A fitted model's guesses for known or invented materials (not first-principles results):

- Sc4HfN4 [R-3m], (11-20) surface: ML-DFT-r2SCAN surface energy σ 1.82 J m⁻²
- Ca3F15HgRb3Zn2 [P-3m1]: ML-DFT-r2SCAN K_0 66 GPa